Estimates, from a fitted model

For each compound: ML-estimated average atomic volume [Å³]; ML-estimated highest phonon frequency [cm⁻¹]
RbCaCO$_3$Br = 18.7 1515
Eu6Pb5Se14 = 28 160
EuC$_2$Cl$_2$Pd$_2$ = 20.0 1160
NaCdSiP$_2$ = 21 476
LiNi0.4Al0.095Ga0.005Co0.5O2 = 8.5 650
ZnSc$_2$S$_{1.6}$Se$_{2.4}$ = 22 344
SbMnH4O2F5 = 11.7 2053
H$_6$Hg$_2$C$_4$AuBr$_4$ = 17.9 2894
monoclinic LiCoH$_2$C$_3$O$_7$ [P2$_1$/c] = 10.4 2532
Ba$_2$CaTl$_2$(NiO$_4$)$_2$ = 14.3 625
FeZnC4O8 = 12.5 1723
K3TmB2O6 = 14.3 1317
RbZnC3S3N3 = 21 2042
Mn$_2$SrTeO$_6$ = 12.6 711
hexagonal YPdZn [P-62m] = 19.6 196
manganese dihydride = 7.6 1483
SrCa(MoS4)2 = 24 502
F3H4MgN = 8.4 2626
PdAu$_5$ = 16.5 160
SrCaSi$_4$Se$_{10}$ = 26 487
SmCr$_2$ = 18.5 264
BeInNi$_2$ = 12.1 412
Cs2ZrSe3 = 37 274
CaNb2S6 = 22 426